Estimates, from a fitted model

For each compound: ML-estimated Debye temperature θ_D [K]; ML-estimated average volume per atom [Å³]
SrFe2Sb2 213 22.6
Ga20SbW4 258 18.21
Rb4Na2ZrGe4O13 347 16.23
PtP 266 15.71
LaCePd (space group Pnma) 145 28.4
La3H13Rh4 357 10.09
Nd3Ni6P5 410 14.71
PbS0.98O0.02 188 26.0